Predictions of a model fitted to DFT for materials that may not exist (not simulated directly)

With ML-DFT-r2SCAN, we obtain for orthorhombic yttrium hafnium carbide Y2HfC4 (Ibam) a mean linear thermal expansion at 300 K of 7 ppm/K.
Calculations on rhombohedral zirconium aluminum carbide Zr2Al4C5 (R-3m) with ML-DFT-r2SCAN yield a mean linear thermal expansion at 300 K of 6 ppm/K.
Calculations on trigonal Hf2Co2Ge3S6 (P-3m1) with ML-r2SCAN, quasi-harmonic to first order yield a mean linear thermal expansion at 300 K by r2SCAN of 10 10⁻⁶/K.
With ML-DFT-r2SCAN, we obtain for orthorhombic zinc yttrium oxide ZnY2O4 (Pnma) a mean linear thermal expansion at 300 K of 6 ppm/K.
Calculations on triclinic vanadium tungsten chloride V2W2Cl9 (P1) with ML-r2SCAN, quasi-harmonic to first order yield a mean linear thermal expansion at 300 K by r2SCAN of 21 10⁻⁶/K.
With ML-DFT-r2SCAN, we obtain for tetragonal scandium germanide Sc5Ge3 (I4/mcm) a mean linear thermal expansion at 300 K of 12 ppm/K.
Calculations on orthorhombic yttrium cobalt silicide YCoSi4 (Pbam) with ML-r2SCAN, quasi-harmonic to first order yield a mean linear thermal expansion at 300 K by r2SCAN of 9 10⁻⁶/K.
With ML-r2SCAN, quasi-harmonic to first order, we obtain for Ba3Sr4Ca2 (C2/m) a mean linear thermal expansion at 300 K by r2SCAN of 20 10⁻⁶/K.
Calculations on hexagonal AuZn intermetallic (P63/mmc) with ML-DFT-r2SCAN yield a mean linear thermal expansion at 300 K of 19 ppm/K.
With ML-r2SCAN, quasi-harmonic to first order, we obtain for Ga4ZnSn (I4/mmm) a mean linear thermal expansion at 300 K by r2SCAN of 24 10⁻⁶/K.
Calculations on triclinic MnV2TeO7 (P-1) with ML-r2SCAN, quasi-harmonic to first order yield a mean linear thermal expansion at 300 K by r2SCAN of 7 10⁻⁶/K.
Calculations on rhombohedral SrB2TeO6 (R-3) with ML-r2SCAN, quasi-harmonic to first order yield a mean linear thermal expansion at 300 K by r2SCAN of 7 10⁻⁶/K.
Calculations on orthorhombic Sr2CuO3 (distrontium copper trioxide) (Immm) with ML-DFT-r2SCAN yield a mean linear thermal expansion at 300 K of 12 ppm/K.
With ML-r2SCAN+rVV10, we obtain for BaY3V4Se4S12 (P2/c) a mean linear thermal expansion at 300 K of 13 ppm/K.
With ML-DFT-r2SCAN, we obtain for Ti2Y (P-3m1) a mean linear thermal expansion at 300 K of 9 ppm/K.
Calculations on elpasolite Rb2NaFeF6 with ML-r2SCAN, quasi-harmonic to first order yield a mean linear thermal expansion at 300 K by r2SCAN of 30 10⁻⁶/K.
With ML-DFT-r2SCAN, we obtain for tetragonal NH4NO3 (P-421m) a mean linear thermal expansion at 300 K of 25 ppm/K.
Calculations on orthorhombic lithium carbide Li2C (Fmm2) with ML-DFT-r2SCAN yield a mean linear thermal expansion at 300 K of 29 ppm/K.
With ML-r2SCAN, quasi-harmonic to first order, we obtain for tetragonal YSc2Hf6Al3 intermetallic (P4/mmm) a mean linear thermal expansion at 300 K by r2SCAN of 8 10⁻⁶/K.
Calculations on PdSe (P63/mmc) with ML-DFT-r2SCAN yield a mean linear thermal expansion at 300 K of 13 ppm/K.
With ML-r2SCAN, quasi-harmonic to first order, we obtain for cubic nickel cadmium boride Ni3CdB (Pm-3m) a mean linear thermal expansion at 300 K by r2SCAN of 12 10⁻⁶/K.
With ML-r2SCAN, quasi-harmonic to first order, we obtain for tetragonal Sc6MnZn8Pd2 intermetallic (P-4m2) a mean linear thermal expansion at 300 K by r2SCAN of 14 10⁻⁶/K.
With ML-DFT-r2SCAN, we obtain for monoclinic AgBiP2O7 (P21/c) a mean linear thermal expansion at 300 K of 11 ppm/K.
With ML-r2SCAN, quasi-harmonic to first order, we obtain for rhombohedral B6Bi (R-3m) a mean linear thermal expansion at 300 K by r2SCAN of 4 10⁻⁶/K.
Calculations on Er2Sn2O7 (Fd-3m) with ML-DFT-r2SCAN yield a mean linear thermal expansion at 300 K of 9 ppm/K.
Calculations on Sr11InP9 (Iba2) with ML-r2SCAN+rVV10, quasi-harmonic to first order yield a mean linear thermal expansion at 300 K by r2SCAN of 13 10⁻⁶/K.
With ML-DFT-r2SCAN, we obtain for La5Zn3 (P63/mcm) a mean linear thermal expansion at 300 K of 14 ppm/K.
Calculations on orthorhombic cobalt hafnium oxide CoHf2O5 (Cmc21) with ML-r2SCAN, quasi-harmonic to first order yield a mean linear thermal expansion at 300 K by r2SCAN of 4 10⁻⁶/K.
With ML-r2SCAN, quasi-harmonic to first order, we obtain for tetragonal Mg2TiO4 (dimagnesium titanate) (I-42d) a mean linear thermal expansion at 300 K by r2SCAN of 2 10⁻⁶/K.
With ML-r2SCAN, quasi-harmonic to first order, we obtain for orthorhombic GaSbO4 (gallium antimonate) (Cmmm) a mean linear thermal expansion at 300 K by r2SCAN of 5 10⁻⁶/K.
Calculations on monoclinic HfPd8Zn2 intermetallic (C2/m) with ML-r2SCAN, quasi-harmonic to first order yield a mean linear thermal expansion at 300 K by r2SCAN of 13 10⁻⁶/K.
Calculations on LiBe3ZnInS6 (R3m) with ML-r2SCAN, quasi-harmonic to first order yield a mean linear thermal expansion at 300 K by r2SCAN of 8 10⁻⁶/K.